Neural-network predictions for real and hypothetical materials (not calculations)

PdPuO3 (P21/m) by ML-HSE06 => high-frequency dielectric constant 6.58
ordered Cs$_{0.5}$Li$_{0.5}$ClO$_{4}$ (R-3m) by ML-HSE06 => estimated E$_{gap}$ 8.12 eV
tetragonal YSi$_{2}$(103) on a tetragonal BaAl$_{2}$Te$_{4}$(100) substrate by ML-r2SCAN+rVV10 with HSE06 band edges (remark: this method failed a lab check) => electron Schottky barrier 0.44 eV
rhombohedral Ba$_{3}$Nb$_{2}$O$_{8}$(01-15)/hexagonal BN(0001) interface by ML-r2SCAN+rVV10 (remark: this method failed a lab check) => work of separation 0.41 J m-2